In place of calculations or measurements, all entries below give a machine-learned model's estimate of what the named method would yield. Some random noise has been added.

With the ML-HSE06 functional, the neutral-state binding energy for the 1NN complex of a vacancy on the Be sublattice with one Cr atom in place of a host Be atom in BeO works out to 7.9 eV.
For the segregation energy per atom (most stable interface position minus a position inside the semiconductor) of a single P atom replacing Si located at the Si(111)/Mg boundary (remark: an idealized interface), ML-r2SCAN yields -0.7 eV.
Note that the ML-HSE06 neutral complex binding energy for Ni on the Ge sublattice and Ag at a site normally held by Ge in adjacent positions in the Ge lattice is 0.44 eV.
ML-r2SCAN | a film of Cu3Au(111) on SrO(001) (rock salt structure) with O impurities at 1.4e15 cm⁻² at the interface (remark: not checked against measurements) | relaxed separation work | 0.84 J/m²
In ML-r2SCAN+rVV10, the interfacial work of separation associated with the Mo(110)-on-Ga2O3(100) (β-gallia structure) interface carrying F at 12.8 atoms per nm² (remark: this method failed a lab check: a work of adhesion's change between two substrates) is about 0.7 J/m².
For reference, the ML-r2SCAN+rVV10 impurity-modified work of separation for Ir(111) on CuAl2-type Ni2B(101) with 2.1e14 Al atoms per square centimetre between them (remark: this method has passed no lab check, and failed one on pairs that react) is 4.02 J/m².
For germanium containing S substituting for Ge and the N_i defect as nearest neighbours, the ML-HSE06 pairing energy (isolated neutral defects minus neutral pair, positive if bound) is 2.3 eV.
Checked the ML-r2SCAN relaxed adhesion energy (work per area to split the interface, minimized over which surface keeps the impurity) for an overlayer of Al3Sc(111) on TiSi2(001) (C49 structure) with 8.4 atoms of B per square nanometre at the buried interface (remark: not checked against measurements) and got 2.2 J/m2.
Within the ML-HSE06 approximation, the neutral-pair binding energy for the Ta interstitial and interstitial Li in adjacent positions in the Ga2O3 lattice takes the value -0.30 eV.
For Zn at an interstitial site in the interfacial region of PdSi/Ge(001) (remark: an idealized interface), we find the ML-r2SCAN interface segregation energy to be about -2.54 eV.
Within the ML-r2SCAN approximation, the relaxed adhesion energy (work per area to split the interface, minimized over which surface keeps the impurity) for AgMg(110) bonded to IrO2(100) (rutile structure) with 0.75 ML of C in between (remark: not checked against measurements) takes the value about 2.3 J/m2.
System: Ge substituting for Si at the boundary between Si(001) and a film of V2B3 (relaxed from COD 1510956) (remark: an idealized interface); functional: ML-r2SCAN; dopant segregation energy (positive if the dopant prefers the semiconductor interior to every interface site): about 0.08 eV.
